Surrogate-model predictions

WSe2(0001)/RbO(001) by estimated r2SCAN+rVV10 → work of separation W_sep 0.3 J m⁻²